At the ML-r2SCAN with HSE06's shift level, a-Al–In–Se (48 at.% Al, 9 at.% In and 43 at.% Se) (remark: a learned potential made the glass; this method failed a lab check) shows a predicted optical band gap Eg from the Tauc plot of 1.94 eV.
According to ML-r2SCAN with HSE06's shift, a-Hf-Zr-Al-O-N (cation ratio Hf:Zr:Al = 72:15:13, N/(N+O) = 0.19) (remark: a learned potential made the glass; this method failed a lab check) has a predicted optical band gap Eg from the Tauc plot of 3.95 eV.
At the ML-r2SCAN with HSE06's shift level, amorphous Y61Mo39 oxide (remark: a learned potential made the glass; this method failed a lab check) shows a predicted optical band gap Eg from the Tauc plot of 4.08 eV.
According to ML-r2SCAN with HSE06's shift, amorphous N85Hf15 oxide (remark: a learned potential made the glass; this method failed a lab check) has a predicted optical band gap Eg from the Tauc plot of 4.43 eV.
According to ML-r2SCAN with HSE06's shift, amorphous Ta62Si32Sn6 oxide (remark: a learned potential made the glass; this method failed a lab check) has a predicted optical band gap Eg from the Tauc plot of 4.85 eV.
According to ML-r2SCAN with HSE06's shift, a-SiCaMgOx (Si:Ca:Mg = 54:34:12) (remark: a learned potential made the glass; this method failed a lab check) has a predicted optical band gap Eg from the Tauc plot of 6.33 eV.
According to ML-r2SCAN with HSE06's shift, a-Ge–As–Sb–Te (38 at.% Ge, 27 at.% As, 6 at.% Sb and 29 at.% Te) (remark: a learned potential made the glass; this method failed a lab check) has a predicted optical band gap Eg from the Tauc plot of 0.39 eV.
According to ML-r2SCAN with HSE06's shift, a-Hf-Sc-Zr-Y-O-N (cation ratio Hf:Sc:Zr:Y = 50:23:19:8, N/(N+O) = 0.5) (remark: a learned potential made the glass; this method failed a lab check) has a predicted optical band gap Eg from the Tauc plot of 3.16 eV.
At the ML-r2SCAN with HSE06's shift level, a-Ge–Te–S (58 at.% Ge, 31 at.% Te and 11 at.% S) (remark: a learned potential made the glass; this method failed a lab check) shows a predicted optical band gap Eg from the Tauc plot of 0.36 eV.
At the ML-r2SCAN with HSE06's shift level, a-SiAlZrNaOx (Si:Al:Zr:Na = 73:12:8:7) (remark: a learned potential made the glass; this method failed a lab check) shows a predicted optical band gap Eg from the Tauc plot of 6.08 eV.
According to ML-r2SCAN with HSE06's shift, a-P-Ti-O-N (cation ratio P:Ti = 57:43, N/(N+O) = 0.11) (remark: a learned potential made the glass; this method failed a lab check) has a predicted optical band gap Eg from the Tauc plot of 3.86 eV.
According to ML-r2SCAN with HSE06's shift, a-Al-Si-Zr-B-O-N (cation ratio Al:Si:Zr:B = 37:37:15:11, N/(N+O) = 0.06) (remark: a learned potential made the glass; this method failed a lab check) has a predicted optical band gap Eg from the Tauc plot of 5.27 eV.
According to ML-r2SCAN with HSE06's shift, a-Zn–In–Se–S (23 at.% Zn, 11 at.% In, 58 at.% Se and 8 at.% S) (remark: a learned potential made the glass; this method failed a lab check) has a predicted optical band gap Eg from the Tauc plot of 1.58 eV.
According to ML-r2SCAN with HSE06's shift, amorphous Al93Si7 oxynitride with 50% N (remark: a learned potential made the glass; this method failed a lab check) has a predicted optical band gap Eg from the Tauc plot of 4.31 eV.
At the ML-r2SCAN with HSE06's shift level, a-Al-Si-O-N (cation ratio Al:Si = 73:27, N/(N+O) = 0.2) (remark: a learned potential made the glass; this method failed a lab check) shows a predicted optical band gap Eg from the Tauc plot of 5.29 eV.
According to ML-r2SCAN with HSE06's shift, a-Zr–P–Te–Se (19 at.% Zr, 38 at.% P, 36 at.% Te and 7 at.% Se) (remark: a learned potential made the glass; this method failed a lab check) has a predicted optical band gap Eg from the Tauc plot of 0.99 eV.
At the ML-r2SCAN with HSE06's shift level, amorphous Ti33Si31Hf29B7 oxide (remark: a learned potential made the glass; this method failed a lab check) shows a predicted optical band gap Eg from the Tauc plot of 4.41 eV.
According to ML-r2SCAN with HSE06's shift, amorphous Ge42Si36Hf22 oxide (remark: a learned potential made the glass; this method failed a lab check) has a predicted optical band gap Eg from the Tauc plot of 5.48 eV.
At the ML-r2SCAN with HSE06's shift level, a-Ge–As–P–Se (23 at.% Ge, 30 at.% As, 16 at.% P and 31 at.% Se) (remark: a learned potential made the glass; this method failed a lab check) shows a predicted optical band gap Eg from the Tauc plot of 0.98 eV.
At the ML-r2SCAN with HSE06's shift level, a-Si-Ti-Pb-O-N (cation ratio Si:Ti:Pb = 71:24:5, N/(N+O) = 0.83) (remark: a learned potential made the glass; this method failed a lab check) shows a predicted optical band gap Eg from the Tauc plot of 3.22 eV.
According to ML-r2SCAN with HSE06's shift, amorphous La74Cu26 oxide (remark: a learned potential made the glass; this method failed a lab check) has a predicted optical band gap Eg from the Tauc plot of 4.06 eV.
According to ML-r2SCAN with HSE06's shift, amorphous Al69Zr16Sc11Fe4 oxide (remark: a learned potential made the glass; this method failed a lab check) has a predicted optical band gap Eg from the Tauc plot of 5.06 eV.
At the ML-r2SCAN with HSE06's shift level, a-Ge–Si–Se (27 at.% Ge, 33 at.% Si and 40 at.% Se) (remark: a learned potential made the glass; this method failed a lab check) shows a predicted optical band gap Eg from the Tauc plot of 1.17 eV.
At the ML-r2SCAN with HSE06's shift level, amorphous zirconium hafnium silicon oxide (Zr0.79Hf0.14Si0.07O2) (remark: a learned potential made the glass; this method failed a lab check) shows a predicted optical band gap Eg from the Tauc plot of 5.16 eV.
According to ML-r2SCAN with HSE06's shift, a-NbYOx (Nb:Y = 60:40) (remark: a learned potential made the glass; this method failed a lab check) has a predicted optical band gap Eg from the Tauc plot of 4.41 eV.
According to ML-r2SCAN with HSE06's shift, a-InSnZnWOx (In:Sn:Zn:W = 69:13:9:9) (remark: a learned potential made the glass; this method failed a lab check) has a predicted optical band gap Eg from the Tauc plot of 2.68 eV.
At the ML-r2SCAN with HSE06's shift level, a-TiWNbOx (Ti:W:Nb = 50:38:12) (remark: a learned potential made the glass; this method failed a lab check) shows a predicted optical band gap Eg from the Tauc plot of 4.01 eV.
According to ML-r2SCAN with HSE06's shift, a-SiAlMgOx (Si:Al:Mg = 49:38:13) (remark: a learned potential made the glass; this method failed a lab check) has a predicted optical band gap Eg from the Tauc plot of 6.18 eV.
According to ML-r2SCAN with HSE06's shift, a-BiWOx (Bi:W = 64:36) (remark: a learned potential made the glass; this method failed a lab check) has a predicted optical band gap Eg from the Tauc plot of 3.62 eV.
At the ML-r2SCAN with HSE06's shift level, amorphous Si81Zn19 oxynitride with 30% N (remark: a learned potential made the glass; this method failed a lab check) shows a predicted optical band gap Eg from the Tauc plot of 4.63 eV.
According to ML-r2SCAN with HSE06's shift, amorphous Si57Al43 oxynitride with 25% N (remark: a learned potential made the glass; this method failed a lab check) has a predicted optical band gap Eg from the Tauc plot of 5.60 eV.
According to ML-r2SCAN with HSE06's shift, a-YHfZrAlOx (Y:Hf:Zr:Al = 58:19:13:10) (remark: a learned potential made the glass; this method failed a lab check) has a predicted optical band gap Eg from the Tauc plot of 5.43 eV.